Approximate values: calculated results with some random noise added.

In the approximate DFT-HSE06 description of the H_i–Cd_Ga complex in gallium nitride (GaN), the complex binding energy (energy released on pairing) for Fermi energy at the valence band edge is about 0.45 eV.
For phosphorene on antimonene, approximate r2SCAN+rVV10 with HSE06 band edges gives the electron barrier from antimonene into phosphorene as about -0.39 eV.
We consider ZnGeP2(100)/CdP2(100), for which the approximate r2SCAN+rVV10 work per unit area to separate the interface into two free surfaces is 1.2 J/m².
The entry for F on O's site in MgO (Fm-3m) (remark: at or just beyond a band edge in HSE06) records the approximate DFT-r2SCAN trap level E_t − E_v (1+/1-) as 6.47 eV.
What does approximate DFT-HSE06 give for the metastable trap depth E_c − E_t (1+/0) of the H_i–F_O complex in monoclinic hafnium oxide? 3.5 eV.
For substitutional Mg on Ge or Si sites at the Si0.5Ge0.5/Si(110) interface (at a coverage of 1.19 × 10¹⁴ atoms cm⁻²) (remark: another sort of site lies lower; the alloy is an ordered stand-in), the approximate DFT-r2SCAN interface segregation energy with respect to a bulk-like site in Si0.5Ge0.5 is 0.1 eV.
The approximate r2SCAN+rVV10 prediction for the unrelaxed interfacial cleavage energy of the Au(111)–monolayer MoSSe (Se side down) interface is 0.36 J/m².
For Sc_Ga or Sc_In at the In0.25Ga0.75As/GaAs(001) interface (at a coverage of 1.56 × 10¹⁴ atoms cm⁻²), the interface segregation energy with respect to a bulk-like site in In0.25Ga0.75As expected from approximate DFT-HSE06 is 0.1 eV.
Approximate dielectric-dependent hybrid with spin–orbit coupling puts the hole barrier from La0.5Bi0.5Sc0.5In0.5O3 into KTaO3 for La0.5Bi0.5Sc0.5In0.5O3/KTaO3 on KTaO3(001) at about 0.81 eV.
As for Br_i at the Si0.75Ge0.25/Si(001) heterointerface (at a coverage of 0.84 × 10¹⁴ atoms cm⁻²) (remark: the alloy is an ordered stand-in), the segregation energy relative to bulk silicon with approximate DFT-r2SCAN comes out at 0.0 eV.
Checked the approximate DFT-HSE06 complex binding energy (energy released on pairing) for neutral pair from neutral constituents for the Ga_In–F_O complex in bixbyite indium oxide and got 0.01 eV.
[approximate DFT-r2SCAN] The migration barrier for 3D percolation for Rh-vacancy-assisted migration of Rh-site Ru in rhodium (Rh) is 2.6 eV.
